Throughout this document, values are a machine-learned model's estimates of what the named functional would produce, not calculations or measurements. Some random noise has been added.

The relaxed separation energy per unit area obtained with ML-predicted r2SCAN+rVV10 for a layer of Ta(110) on a substrate of TiO2-ended cubic perovskite-type SrTiO3(001) with 12.5 atoms of N per square nanometre sandwiched between them (remark: this method failed a lab check: a work of adhesion's change between two substrates) is 1.23 J/m².
For Ga(010) deposited over Cl at a dose of 8.4e14 cm^-2 on MgF2(110) (rutile structure) (remark: this method failed a lab check: a work of adhesion's change between two substrates), the ML-predicted r2SCAN+rVV10 relaxed separation work is about 0.5 J/m2.
In the case of the Co(0001)/Y2SiO5(-111) (X2 oxyorthosilicate structure) interface with 2.6 atoms of H per square nanometre (remark: not checked against measurements), the relaxed adhesion energy (work per area to split the interface, minimized over which surface keeps the impurity) from ML-predicted r2SCAN is 1.20 J/m2.
System: the interface between W(110) and anti-rutile-type Ti2N(111) containing a sheet density of 1.4e15 H atoms per cm² (remark: this method has passed no lab check, and failed one on pairs that react); functional: ML-predicted r2SCAN+rVV10; film-substrate work of separation (including relaxation, with the impurity remaining on the surface where it is more stable): 2.8 J/m2.
We consider an overlayer of Sn(100) on B-ended aluminium diboride-type ScB2(11-21) with Ti at a dose of 1.1e15 cm^-2 at the buried interface (remark: not checked against measurements), for which the ML-predicted r2SCAN work of separation is 3.09 J/m2.
The value we adopt for the ML-predicted r2SCAN+rVV10 interfacial work of separation of an interface holding 11.7 atoms/nm² of Cl between Ag(111) and C-ended WC(0001) (tungsten carbide structure) (remark: this method has passed no lab check, and failed one on pairs that react) is 0.6 J/m².
ML-predicted r2SCAN+rVV10 puts the interfacial work of separation for N-ended ε-Fe2N-type Ta2N(11-21) coated with AgMg(110), with F at a dose of 2.9e14 cm^-2 at the boundary (remark: this method has passed no lab check, and failed one on pairs that react) at about 1.31 J/m2.
Result for an interface holding Cl at a dose of 7.5e14 cm^-2 between Sb(0001) and wurtzite-type AlN(11-20) (remark: this method failed its lab check), ML-predicted r2SCAN+rVV10 level, film-substrate work of separation (including relaxation, with the impurity remaining on the surface where it is more stable): 0.3 J/m².
Property: separation energy per unit area (after relaxation, impurity kept on the side that minimizes the energy); system: the interface between Na(110) and N-ended tungsten carbide-type TaN(0001) containing O at an areal density of 5.6 nm^-2 (remark: this method has passed no lab check, and failed one on pairs that react); ML-predicted r2SCAN+rVV10 value: about 0.4 J/m2.
Estimated interfacial work of separation for an interface holding 11.4 atoms/nm² of S between TiN(001) and Al-ended Ti2AlC(0001) (211 MAX structure) (remark: not checked against measurements) (ML-predicted r2SCAN): 0.6 J/m2.
In the case of the Pt(001)/Hf-ended SrHfO3(010) (orthorhombic perovskite structure) junction incorporating F at a dose of 1.1e15 cm^-2 (remark: this method failed a lab check: a work of adhesion's change between two substrates), the relaxed work of separation from ML-predicted r2SCAN+rVV10 is 2.0 J/m2.
With exchange and correlation described by ML-predicted r2SCAN, the work of separation (relaxed, with the impurity staying on whichever surface gives the lower energy) for a layer of Sn(100) on a substrate of Mo2B(101) (CuAl2 structure) with 12.4 Mn atoms per square nanometre sandwiched between them (remark: not checked against measurements) is 2.72 J/m².
Evaluating the relaxed interfacial work of separation for Bi(0001) in contact with niobium monoxide-type NbO(110) across an interface containing a sheet density of 1.0e15 Cl atoms per cm² (remark: not checked against measurements) with ML-predicted r2SCAN gives 0.1 J/m².
Turning to the W(110)/B-type pentoxide-type Nb2O5(110) interface after the addition of an amount of C equivalent to 1 ML (remark: not checked against measurements), the ML-predicted r2SCAN relaxed separation work (lower of the values for leaving the impurity on the film or on the substrate) amounts to about 0.3 J/m2.
ML-predicted r2SCAN | Sb(0001)/MnP-type NiSi(111) with 1.57 ML of O between film and substrate (remark: not checked against measurements) | work of separation after relaxation | about 0.1 J/m²
Entry for an interface holding 11.2 F atoms per square nanometre between In(101) and TiN(110) (rock salt structure) (remark: not checked against measurements): ML-predicted r2SCAN relaxed work of adhesion = about 0.50 J/m².
The ML-predicted r2SCAN number for the relaxed separation work of Cu(001) in contact with SiO2(101) (α-cristobalite structure) across an interface containing 8.6e14 N atoms per square centimetre (remark: not checked against measurements) is about 0.02 J/m2.
For the film-substrate work of separation (including relaxation, with the impurity remaining on the surface where it is more stable) for the Ba(110)/Zr-ended aluminium diboride-type ZrB2(0001) boundary decorated with an amount of Cl equivalent to 0.67 ML (remark: not checked against measurements), the ML-predicted r2SCAN value is 0.95 J/m2.
